Estimates for ideal, clean interfaces

With ML-estimated r2SCAN+rVV10, we obtain for a titanium monosilicide (001)/hafnium(10-11) stack a W_sep of 3.58 J/m2.
With ML-estimated r2SCAN+rVV10, we obtain for a Ni3Ge(111)/cubic carbon(111) stack (remark: this method failed a lab check: work of separation) a W_sep of 5.53 J/m2.
With ML-estimated r2SCAN+rVV10, we obtain for Fm-3m PbF2(110) on Pnma LaInO3(001) a W_sep of 1.09 J/m2.
With ML-estimated r2SCAN+rVV10, we obtain for a sodium(100)/ruthenium aluminide (100) stack a W_sep of 1.8 J/m2.
With ML-estimated r2SCAN+rVV10, we obtain for a lead sulfide (100)/tetragonal barium titanate (110) stack a W_sep of 0.64 J/m2.
Calculations on a molybdenum monocarbide (11-20)/α-W(110) stack with ML-estimated r2SCAN+rVV10 yield a W_sep of 5.38 J/m2.
Calculations on I4/mcm Co2B(110) on Pm-3m RuAl(110) with ML-estimated r2SCAN+rVV10 yield a W_sep of 4.37 J/m2.
With ML-estimated r2SCAN+rVV10, we obtain for a ScPt3(111)/zirconium(10-11) stack a W_sep of 4.37 J/m2.
With ML-estimated r2SCAN+rVV10, we obtain for a Cu2SnTe3(121)/cubic gallium nitride (110) stack (remark: this method failed a lab check: work of separation) a W_sep of 0.77 J/m2.
With ML-estimated r2SCAN+rVV10, we obtain for P4/nmm CuMnAs(100) on Fm-3m Al(111) a W_sep of 2.13 J/m2.
Calculations on P63/mmc Ti(0001) on Pm-3n Nb3Pt(100) with ML-estimated r2SCAN+rVV10 yield a W_sep of 4.8 J/m2.
Calculations on an iridium oxide (110)/sodium selenide (111) stack with ML-estimated r2SCAN+rVV10 (remark: this method failed a lab check: work of separation) yield a W_sep of 1.09 J/m2.
Calculations on a TiIr3(100)/cadmium telluride (110) stack with ML-estimated r2SCAN+rVV10 (remark: this method failed a lab check: work of separation) yield a W_sep of 2.32 J/m2.
Calculations on an iridium(100)/barium zinc fluoride (010) stack with ML-estimated r2SCAN+rVV10 (remark: this method failed a lab check: work of separation) yield a W_sep of 0.47 J/m2.
Calculations on a potassium sulfide (110)/barium molybdate (101) stack with ML-estimated r2SCAN+rVV10 yield a W_sep of 0.74 J/m2.
With ML-estimated r2SCAN+rVV10, we obtain for a calcium hydride chloride (001)/magnesium germanium phosphide (001) stack a W_sep of 0.25 J/m2.